Compound	Symmetry	Case	Functional	Remark	Result
Co2N5VYZr6	R-3m, no. 166	-	ML-DFT-r2SCAN	-	mean linear CTE at 300 K 7.0 ppm/K
Nb10Si12Ti5(110) slab	Imma, no. 74	-	ML-DFT-r2SCAN	-	work function 4.50 eV
amorphous Si54Y29Ti17 oxide	-	-	ML-DFT-r2SCAN	a learned potential made the glass	predicted energy gap including band tails 3.38 eV
Cu2GaS4Sr(110) slab	I-42m, no. 121	-	ML-DFT-r2SCAN	-	work function 4.84 eV
BMnPt2	Pnma, no. 62	-	ML-DFT-r2SCAN	-	formation enthalpy -0.40 eV per atom
Mg8YZn4(101) slab	I4/mmm, no. 139	-	ML-DFT-r2SCAN	-	surface formation energy 0.97 J m⁻²
ZrO2 with a Rh3Ta metal gate	-	-	ML-DFT-r2SCAN	a learned potential made the glass; this method failed a lab check	effective metal work function 4.44 eV
FeO4RbSi(10-1) slab	P2_1, no. 4	from the bulk band edges	ML-DFT-HSE06	-	ionization potential (IP) 7.22 eV